Estimates, from a fitted model

Columns: ML-estimated θ_D [kelvin]; ML-estimated shear modulus [gigapascals]; ML-estimated modulus of compression [GPa]; ML-estimated atomic volume [Å³]; ML-estimated thermal conductivity κ [W m⁻¹ K⁻¹]
Zr4V2Si5 486 99 148 16.37 10.9
Fe₃NdB₂ 454 83 159 12.12 11.6
Ta2Zn 318 85 182 16.81 20.6
Sc₅Si₄ 498 59 100 18.77 3.56
Ge₂Mo₅P 444 112 243 14.57 14.2
TaHfTiN₃ 538 171 302 10.66 22.3
Ir₂V₄O 375 101 268 12.63 6.0
Ir₂InTa 250 91 240 16.07 17.0
Co₅BaP₃ 408 70 133 14.12 5.00
Sn2Cl 181 13.0 30.8 28.7 4.86
PdNbGe 311 63 178 15.59 8.3
Ni₂GdAs₂ 287 52 106 15.85 16.2
Sr₂Mn₀.₄GaHg₀.₆O₅ 344 44.2 106 14.35 1.48
AgNiLaF₆ 298 26.3 73 13.45 1.15
Gd₀.₃₅Pr₀.₆₅Cu₄Al 308 43.7 103 15.58 19.7
Mn₃.₁₃Sn₀.₈₇ 295 42.9 69 15.41 3.72
TeAl₂Pd₅ 231 38.0 131 15.91 16.7
TlMn₄Sc 321 55 94 16.04 5.7
CaBrCl 206 10.9 21.2 30.0 1.80
Fe₇As₃ 298 38.3 129 12.82 4.57
GeMoAu₂ 181 34.2 166 16.14 14.0
BaRbSb 143 9.8 19.7 44.1 0.81
La₃As₆Ru₂₀ 310 73 191 15.93 9.1
WB₃.₃₆C₀.₈₄ 732 210 289 8.06 51
Ba6Co25Se27 237 27.4 56 19.67 1.21
Pt10Cr10Fe40Sc40 341 49.4 125 15.72 7.9
Pt₃CdC 225 61 203 14.34 15.2
Ba₂Cu₂PtMo₂O₂ 230 41.0 97 18.30 1.98
Mg6In8NiSe19 205 17.1 40.2 25.8 1.77
AuZr 267 61 141 19.63 36.9
CsHfSN 206 25.9 56 23.5 2.11
Sm2Hf2O7 459 94 175 13.51 1.96